# A fitted model's guesses (not first-principles results)

Compound & Space group & System & Method & Remark & Result \\
\hline
ZrN (100) [Fm-3m] on a CdS (10-10) [P6$_3$mc] substrate & - & - & ML-r²SCAN+rVV10 with HSE06 band edges & this method failed a lab check & electron barrier 0.0 eV \\
monoclinic La$_3$Ni$_3$Ru intermetallic & C2/m & (11-1)-oriented surface & ML-DFT (r2SCAN) & - & adsorption energy of OOH by r2SCAN 1.3 eV \\
orthorhombic strontium scandium oxide SrSc$_2$O$_4$ & Pnma & hydrogen dopant on an oxygen site (H$_{\mathrm{O}}$) & ML-r²SCAN with HSE06 band edges & further charges may be stable & transition level above valence band (+1/0) 4.6 eV \\
tetragonal B$_2$CaTe$_4$ & I-4 & - & ML-DFT (r2SCAN) & - & electronic permittivity by r2SCAN 7.9 \\
crystalline Sc on amorphous ZrO2 & - & - & ML-DFT (r2SCAN) & a learned potential made the glass & unrelaxed work of separation 5.2 J/m² \\
(21-30) hexagonal AlGe surface & P6$_3$/mmc & - & ML-DFT (r2SCAN) & - & work function 4.5 eV \\
tetragonal Ca$_2$F$_{13}$GaNa$_2$Zr & P4/mmm & - & ML-hybrid DFT (HSE06) & - & predicted band gap 8.3 eV \\
trigonal Pt$_8$Ag intermetallic & P-31m & - & ML-DFT (r2SCAN) & - & plasma frequency 6.3 eV \\
β-AlGaO$_3$–β-Al$_{0.5}$In$_{0.25}$Ga$_{1.25}$O$_3$ heterointerface (substrate: β-Al$_{0.5}$In$_{0.25}$Ga$_{1.25}$O$_3$(001)) & - & - & an ML model of a dielectric-dependent hybrid + spin-orbit coupling & this method failed a lab check & hole barrier from the first layer into the second -0.2 eV \\
monoclinic barium tin chloride BaSnCl$_4$ & P2/m & - & ML-DFT (r2SCAN) & - & bulk modulus 18 GPa \\
amorphous La–Si–O (25.6 at.% La, 12 at.% Si and 62.4 at.% O) & - & - & ML-hybrid DFT (HSE06) & a learned potential made the glass & predicted gap with tail states 5.4 eV \\
orthorhombic Ag$_3$NbSe$_2$Te$_2$ & Cmm2 & - & ML-r²SCAN+D4 & without LO-TO splitting & highest zone-center phonon frequency 272 cm⁻¹ \\